# Estimates from a network trained on simulations for materials that may not exist

tetragonal garnet CaGeO3 (101) was studied in ML-RPBE, where its RPBE adsorption energy of CH3 equals 1.09 eV. orthorhombic NiZn (010) [Pbca] was studied in an ML model of the study of adsorption in HSE06 (starting from r2SCAN's structures), where its adsorption energy E_ads of H at the HSE06 level equals -0.62 eV. Within an ML model of the study of adsorption in HSE06+D4 (starting from r2SCAN's structures), orthorhombic Fe3Ni4Pt4 (121) [Immm] is found to have an E_ads(O) from HSE06+D4 of 0.02 eV. Within ML-RPBE, cubic Pr3InN (100) [Pm-3m] is found to have a DFT-RPBE adsorption energy E_ads of H of -0.69 eV. Within an ML model of the study of adsorption in HSE06 (starting from r2SCAN+rVV10's structures), the (001) surface of LiMn4Pt3 [Pmmm] is found to have an adsorption energy E_ads of H at the HSE06 level of -0.58 eV. Within an ML model of the study of adsorption in HSE06 (starting from r2SCAN's structures), rhombohedral Ag3CuSe2 (11-20) [R-3c] is found to have an adsorption energy E_ads of CO calculated with the HSE06 hybrid functional of -0.24 eV. Within an ML model of the study of adsorption in HSE06+D4 (starting from r2SCAN+rVV10's structures), the (105) surface of LiCu2PSe4 [I-4] is found to have an E_ads(O) from HSE06+D4 of 1.05 eV. Within an ML model of the study of adsorption in HSE06 (starting from r2SCAN's structures), rhombohedral Ba3Lu4O9 (01-12) [R32] is found to have an adsorption energy E_ads of OH calculated with the HSE06 hybrid functional of 0.76 eV.